Output of a DFT surrogate

Within ML-DFT-r2SCAN, a hexagonal Ag₃Ba₁₅In₂O₄₆Ta₁₂(123̄0) slab (P6̄, No. 174) is found to have a work function of 2.53 eV.
Within ML-DFT-r2SCAN, an orthorhombic Ca₃SnY₂(010) slab (Cmmm, No. 65) is found to have a work function of 2.79 eV.
Within ML-r2SCAN+rVV10, a monoclinic MnRh₃Sb₄(011) slab (Pm, No. 6) is found to have a work function of 4.71 eV.
Within ML-DFT-r2SCAN, the (103) surface of Sc2V3Te4 (C2/m) is found to have a work function of 3.69 eV.
Within ML-DFT-r2SCAN, an orthorhombic Ir₂LaMg₅(001) slab (Immm, No. 71) is found to have a work function of 3.10 eV.
a monoclinic FeHgK(211) slab (C2/m, No. 12) was studied in ML-r2SCAN+rVV10, where its work function equals 2.65 eV.
Within ML-DFT-PBEsol, a rhombohedral Ir₂La₃(101̄4) slab (R3̄, No. 148) is found to have a work function of 2.79 eV.
a monoclinic Ca₃Ga₄Pd₇(110) slab (C2/m, No. 12) was studied in ML-DFT-r2SCAN, where its work function equals 3.41 eV.
a hexagonal Ca₂RuZn₃(112̄0) slab (P6₃/mmc, No. 194) was studied in ML-DFT-PBEsol, where its work function equals 3.32 eV.
a monoclinic AuMg₃Y(100) slab (P2₁/m, No. 11) was studied in ML-DFT-r2SCAN, where its work function equals 3.30 eV.
The (10-11) surface of Mo3AlC2 (P63/mmc) was studied in ML-DFT-r2SCAN, where its work function equals 4.29 eV.
Within ML-DFT-r2SCAN, the (110) surface of Zr6Sc8P6N (Immm) is found to have a work function of 3.42 eV.